Surrogate-model predictions

compound & method & work per unit area to separate the interface into two free surfaces [J/m²] \\
\hline
film of Ni$_3$N(0001) [P6$_3$22] on In(101) [I4/mmm] & estimated r2SCAN+rVV10 & 2.85 \\
Cmcm Nb2B3(010) on Fm-3m Co2FeAl(110) & estimated r2SCAN+rVV10 & 4.12 \\